crystal, functional, remark, valence band discontinuity ΔE_v (positive if higher in β-AlGaO3) [eV]
β-AlGaO3–β-AlIn0.5Ga0.5O3 heterointerface grown on β-Al0.25Ga1.75O3(010), an ML model of a dielectric-dependent hybrid with spin–orbit coupling, this method failed a lab check, 0.0